Machine-learning estimates for possibly hypothetical materials (not calculations)

orthorhombic BaGe2O5 (Cmce, no. 64) by ML-r2SCAN meta-GGA -> high-frequency dielectric constant ε∞ (r2SCAN) 3.75